BaPd2Zn3 (P-6) by ML-r²SCAN => intraband plasma frequency 4.40 eV
Lu2O3 (Ia-3), Nb_Lu, in the growth that favours it most by ML-r2SCAN with HSE06 band edges (remark: further charges may be stable) => defect formation energy at mid-gap -0.49 eV
a-Ge43Si16Te20Se21 by ML-r2SCAN with HSE06's shift (remark: a learned potential made the glass; this method failed a lab check) => predicted optical band gap (Tauc) 0.70 eV
monolayer Sb2Te3 on ZrTe2 by ML-r2SCAN+rVV10 => unrelaxed interfacial cleavage energy 0.26 J/m²
Ce2Fe2Ge7Rh5 (C2/m) by ML-r²SCAN => modulus of rigidity 60 GPa
Na14Cd2O9 (P-3), In_Cd by ML-DD-RSH-CAM (remark: further charges may be stable) => E(0/+1) - E_VBM 4.38 eV
(010) HfSnF6 surface (P2/c), from the bulk band edges by ML-HSE => ionization energy 6.88 eV
La4TlBiO (Cmcm) by ML-r2SCAN+rVV10 => intraband plasma frequency 2.00 eV
Sc2ZnIrO6 (P-1) by ML-r2SCAN and HSE06 => static dielectric constant κ 17.8
BaF2 (Pnma), neutral Ba vacancy, Ba-rich by ML-r²SCAN => defect formation energy 14.03 eV
(001) KCo2Mo2S10H3 surface (C2/m), from the bulk band edges by ML-r2SCAN+U => ionization energy 4.66 eV
amorphous Hf37Ta29La18Y16 oxide by ML-r2SCAN with HSE06's shift (remark: a learned potential made the glass; this method failed a lab check) => predicted optical band gap (Tauc) 5.08 eV
H-doped Ag at 600 K by ML-r²SCAN => ΔG_seg (bulk → GB) 0.00 eV
(001) Sr2ZnGe2OTe6 surface (I4/mmm), from the bulk band edges by ML-HSE => ionization energy 5.57 eV
C16H12Ca3N2O16 (P-1) by ML-r2SCAN+rVV10 => predicted Eg 3.04 eV
Ga0.5Al0.5Sb/Al0.8125In0.1875Sb heterojunction, coherently strained to (001)-oriented InAs by ML-HSE06+SOC (remark: this method failed a lab check) => VBO (Al0.5Ga0.5Sb relative to In0.1875Al0.8125Sb) 0.08 eV
I4/mcm CuAl2 (211) on top of Pnma Li3PO4 (100) by ML-r2SCAN+rVV10 with HSE06 band edges (remark: this method failed a lab check) => n-type SBH 3.18 eV
CaTiSiO5 (Fm-3m) by ML-HSE => static dielectric constant κ 37.7
a-(ZrO2)0.51(SiO2)0.35(WO3)0.14 by ML-r2SCAN with HSE06's shift (remark: a learned potential made the glass; this method failed a lab check) => predicted optical band gap (Tauc) 4.55 eV
Au(111) on LaPO4(010) (monazite structure) by ML-r2SCAN+rVV10 with HSE06 band edges => n-type SBH 4.42 eV
(100) Ti2Pd6Au surface (C2/m) by ML-r²SCAN => r2SCAN-calculated nitrogen adsorption energy ΔE_N -0.61 eV
DyAgPb (P6_3mc), Ag_Pb + Pb_Ag antisite pair, charge: 0 by ML-r²SCAN => formation energy of a pair of neighbouring anti-site defects 1.62 eV
Sc3AlTa4O16 (P-1) by ML-r²SCAN => effective hole mass 3.4 m0
Pd(001) on O-ended PtCoO2(01−11) (delafossite structure) by ML-r2SCAN+rVV10 (remark: this method failed a lab check) => reversible work per unit area to separate the interface into two free surfaces 2.35 J/m²